Estimates for ideal, clean interfaces

At the surrogate r2SCAN+rVV10 level, Ir(111) on a Nb3Se4(10-10) substrate shows an interfacial work of separation of 2.34 J m-2.

At the surrogate r2SCAN+rVV10 level, P63/mmc Ti2AlN(10-10) on R-3m MoB2(10-11) shows an interfacial work of separation of 2.87 J m-2.

At the surrogate r2SCAN+rVV10 level, Co2AlSi2(01-11) on a SnF3(100) substrate (remark: this method failed a lab check: work of separation) shows an interfacial work of separation of 0.59 J m-2.

At the surrogate r2SCAN+rVV10 level, ScGe2(010) on a ZnTe(110) substrate (remark: this method failed a lab check: work of separation) shows an interfacial work of separation of 0.97 J m-2.

According to surrogate r2SCAN+rVV10, Al-terminated Ta2AlC(0001) with a Co(0001) overlayer (remark: this method has passed no lab check, and failed one on pairs that react) has an interfacial work of separation of 3.9 J m-2.

At the surrogate r2SCAN+rVV10 level, I4/mmm TiGa3(101) on Pm-3m YAg(100) shows an interfacial work of separation of 3.02 J m-2.

According to surrogate r2SCAN+rVV10, cubic CdS(110) on a Bi2OS2(001) substrate has an interfacial work of separation of 0.48 J m-2.

At the surrogate r2SCAN+rVV10 level, VTc(100) on a RbSmO2(0001) substrate (remark: this method failed a lab check: work of separation) shows an interfacial work of separation of 0.41 J m-2.

At the surrogate r2SCAN+rVV10 level, CuPd(110) on YB6(111) (calcium hexaboride structure) (remark: this method has passed no lab check, and failed one on pairs that react) shows an interfacial work of separation of 2.63 J m-2.

At the surrogate r2SCAN+rVV10 level, Al(111) on a MgB2(10-11) substrate shows an interfacial work of separation of 1.98 J m-2.

At the surrogate r2SCAN+rVV10 level, HoRh(111) on a ZnGeO3(0001) substrate (remark: this method failed a lab check: work of separation) shows an interfacial work of separation of 2.94 J m-2.

At the surrogate r2SCAN+rVV10 level, R-3m PdCoO2(0001) on Fm-3m Li2Se(110) (remark: this method failed a lab check: work of separation) shows an interfacial work of separation of 1.86 J m-2.

At the surrogate r2SCAN+rVV10 level, PaN(111) on a SrO(100) substrate (remark: this method failed a lab check: work of separation) shows an interfacial work of separation of 1.06 J m-2.

According to surrogate r2SCAN+rVV10, Ti6Ge5(011) on a GaS(0001) substrate (remark: this method failed a lab check: work of separation) has an interfacial work of separation of 0.92 J m-2.

At the surrogate r2SCAN+rVV10 level, ZrSi2(021) on a Ru(10-11) substrate shows an interfacial work of separation of 4.84 J m-2.

According to surrogate r2SCAN+rVV10, ZrRu(111) on a Li3N(10-10) substrate (remark: this method failed a lab check: work of separation) has an interfacial work of separation of 2.31 J m-2.

According to surrogate r2SCAN+rVV10, Fm-3m Al(110) on P63/mmc InGaO3(11-20) (remark: this method failed a lab check: work of separation) has an interfacial work of separation of 2.25 J m-2.

According to surrogate r2SCAN+rVV10, HgIn(11-20) on a HgCdTe2(001) [zincblende (100)] substrate (remark: this method failed a lab check: work of separation) has an interfacial work of separation of 0.67 J m-2.

At the surrogate r2SCAN+rVV10 level, PdGa(111) on a Ti3Al(0001) substrate shows an interfacial work of separation of 3.57 J m-2.

According to surrogate r2SCAN+rVV10, WC(10-10) on a HoNiSb(110) substrate (remark: this method failed a lab check: work of separation) has an interfacial work of separation of 2.91 J m-2.

According to surrogate r2SCAN+rVV10, AgTaF6(001) on an YOF(0001) substrate has an interfacial work of separation of 0.41 J m-2.

According to surrogate r2SCAN+rVV10, RbNdS2(10-14) on a CaCN2(01-12) substrate has an interfacial work of separation of 0.47 J m-2.

According to surrogate r2SCAN+rVV10, Sr(111) on ZrSi2(001) (C49 structure) (remark: this method has passed no lab check, and failed one on pairs that react) has an interfacial work of separation of 1.55 J m-2.

At the surrogate r2SCAN+rVV10 level, P-31m Ta2N(10-10) on Pnma YAlO3(001) (remark: this method failed a lab check: work of separation) shows an interfacial work of separation of 2.01 J m-2.